Estimates for ideal, clean interfaces

surrogate r2SCAN+rVV10 run on hexagonal Hf (10-10)/face-centered cubic Rh (110) interface finished: ideal work of separation = 5.78 J m⁻²
surrogate r2SCAN+rVV10 run on cubic YSe (100)/hexagonal Ti (0001) interface finished: ideal work of separation = 2.1 J m⁻²
surrogate r2SCAN+rVV10 run on I4/mmm TiAl3(112) on P4/mmm TiAl(101) finished: ideal work of separation = 3.9 J m⁻²
surrogate r2SCAN+rVV10 run on tetragonal FeNi (101)/B1 NdTe (100) interface finished: ideal work of separation = 2 J m⁻²
surrogate r2SCAN+rVV10 run on tetragonal HfH2 (101)/tetragonal SrS2 (112) interface (remark: this method failed a lab check: work of separation) finished: ideal work of separation = 1.31 J m⁻²
surrogate r2SCAN+rVV10 run on Fm-3m CaS(100) on I41/amd HfSiO4(110) finished: ideal work of separation = 0.49 J m⁻²
surrogate r2SCAN+rVV10 run on hexagonal Ta2GaC (0001)/monoclinic Al2Ge2O7 (11-1) interface (remark: this method failed a lab check: work of separation) finished: ideal work of separation = 1.88 J m⁻²
surrogate r2SCAN+rVV10 run on pyrochlore Bi2Ru2O7 (111)/cubic V3Sb (111) interface finished: ideal work of separation = 4.52 J m⁻²
surrogate r2SCAN+rVV10 run on R-3m Al4C3(0001) on F-43m GaSb(111)A finished: ideal work of separation = 0.5 J m⁻²
surrogate r2SCAN+rVV10 run on orthorhombic ZrSi (001)/monoclinic InTaO4 (010) interface (remark: this method failed a lab check: work of separation) finished: ideal work of separation = 1.85 J m⁻²
surrogate r2SCAN+rVV10 run on CrB-type TaB (010)/orthorhombic ZnAs (100) interface (remark: this method failed a lab check: work of separation) finished: ideal work of separation = 3.03 J m⁻²
surrogate r2SCAN+rVV10 run on P63/mmc PtSb(10-11) on Fm-3m KBr(100) (remark: this method failed a lab check: work of separation) finished: ideal work of separation = 0.42 J m⁻²
surrogate r2SCAN+rVV10 run on cubic LaB6 (111)/hexagonal Ti (10-11) interface finished: ideal work of separation = 3.66 J m⁻²
surrogate r2SCAN+rVV10 run on Cu3Au-type NbIr3 (100)/body-centered cubic W (100) interface finished: ideal work of separation = 5.99 J m⁻²
surrogate r2SCAN+rVV10 run on CaF2-type NiSi2 (111)/cubic GaN (111)A interface (remark: this method failed a lab check: work of separation) finished: ideal work of separation = 2.76 J m⁻²
surrogate r2SCAN+rVV10 run on R-3m Ge4As2Te7(0001) on I41/amd CaCrO4(100) finished: ideal work of separation = 0.34 J m⁻²
surrogate r2SCAN+rVV10 run on monoclinic ZrTe3 (001)/cubic Rb2O (110) interface (remark: this method failed a lab check: work of separation) finished: ideal work of separation = 0.61 J m⁻²
surrogate r2SCAN+rVV10 run on B2 ThTe (110)/hexagonal PbI2 (0001) interface (remark: this method failed a lab check: work of separation) finished: ideal work of separation = 0.6 J m⁻²
surrogate r2SCAN+rVV10 run on bcc Cr (111)/rutile-type RuO2 (101) interface finished: ideal work of separation = 4.52 J m⁻²
surrogate r2SCAN+rVV10 run on tetragonal CdSnAs2 (100)/tetragonal AgGaSe2 (101) interface finished: ideal work of separation = 0.68 J m⁻²
surrogate r2SCAN+rVV10 run on P6/mmm ThNi2(10-10) on Pmn21 WTe2(001) finished: ideal work of separation = 1.71 J m⁻²
surrogate r2SCAN+rVV10 run on TiSi2 (111) [Fddd]/orthorhombic BaB2Se6 (001) interface (remark: this method failed a lab check: work of separation) finished: ideal work of separation = 0.44 J m⁻²
surrogate r2SCAN+rVV10 run on Fd-3m Pd13Te3(111) on P63/mmc WSe2(0001) (remark: this method failed a lab check: work of separation) finished: ideal work of separation = 0.97 J m⁻²
surrogate r2SCAN+rVV10 run on Pm-3m HfIr3(110) on Fm-3m ThGe(100) finished: ideal work of separation = 4.15 J m⁻²